1. AlInP2(100) (P-4m2) [zincblende (110)] with a Co2MnSi(110) (Fm-3m) overlayer: ML-r²SCAN+rVV10 (remark: this method failed a lab check) work of separation (WoS) 2.5 J/m^2